# Approximate values from a learned model for materials that may not exist (not first-principles results)

## PtSi in contact with GaN (000-1)
ML-r2SCAN results
interface energy: 1.09 J/m²

## YPd3 on AlP(110)
ML-r2SCAN results
interface energy: 0.46 J/m²

## ZrIr3 on 3C-SiC(110)
ML-r2SCAN results
interface energy: 1.94 J/m²

## Ti3Au in contact with O-terminated diamond (001)
ML-r2SCAN results
interface energy: -5.30 J/m²

## LaSi2 in contact with Ge (111)
ML-r2SCAN results
interface energy: -0.14 J/m²

## ZrB2 on N-terminated diamond(001)
ML-r2SCAN results
interface energy: 2.56 J/m²

## GdB6 in contact with GaP (001)
ML-r2SCAN results
interface energy: 0.74 J/m²

## ScRh in contact with ZnSe (001)
ML-r2SCAN results
interface energy: 0.18 J/m²

## TiCu on CdS(0001)
ML-r2SCAN results
interface energy: -1.07 J/m²

## HfNi2Si2 on Si(001)
ML-r2SCAN results
interface energy: 1.30 J/m²

## Nb4N5 in contact with Si (111)
ML-r2SCAN results
interface energy: 1.36 J/m²

## HfOs in contact with InGaP2 (001)
ML-r2SCAN results
interface energy: 0.63 J/m²

## La3S4 in contact with AlGaN2 (000-1)
ML-r2SCAN results
interface energy: 1.49 J/m²

## YC2 in contact with GaP (001)
ML-r2SCAN results
interface energy: -0.25 J/m²

## PtSn on CdSe(10-10)
ML-r2SCAN results
interface energy: 0.86 J/m²

## MoNi4 on Si(001)
ML-r2SCAN results
interface energy: -0.64 J/m²

## Mg2Y in contact with InGaP2 (001)
ML-r2SCAN results
interface energy: -1.41 J/m²

## Ta2Co in contact with InAs (110)
ML-r2SCAN results
interface energy: 0.78 J/m²

## LaOs2 in contact with AlSb (001)
ML-r2SCAN results
interface energy: -0.58 J/m²

## YIr2 in contact with c-BN (001)
ML-r2SCAN results
interface energy: 3.43 J/m²

## Ti3AlC2 in contact with GaAs (001)
ML-r2SCAN results
interface energy: -0.79 J/m²

## NiGe in contact with In2AsP (110)
ML-r2SCAN results
interface energy: 0.97 J/m²

## Ni2Ga3 in contact with β-Ga2O3 (010)
ML-r2SCAN results
interface energy: 1.63 J/m²

## Au2Ga in contact with O-terminated diamond (001)
ML-r2SCAN results
interface energy: -1.96 J/m²

## ZrVSi in contact with Si (001)
ML-r2SCAN results
interface energy: 0.81 J/m²

## OsB2 on SiGe(110)
ML-r2SCAN results
interface energy: 1.29 J/m²

## Pt in contact with O-terminated diamond (111)
ML-r2SCAN results
interface energy: -0.22 J/m²

## α-FeSi2 in contact with α-Ga2O3 (0001)
ML-r2SCAN results
interface energy: -1.47 J/m²

## PtAl2 on α-Ga2O3(11-20)
ML-r2SCAN results
interface energy: -3.09 J/m²

## CaMg2 in contact with diamond (110)
ML-r2SCAN results
interface energy: 3.66 J/m²

## Ca2N in contact with InP (001)
ML-r2SCAN results
interface energy: -0.80 J/m²

## Sr in contact with AlGaSb2 (001)
ML-r2SCAN results
interface energy: -2.60 J/m²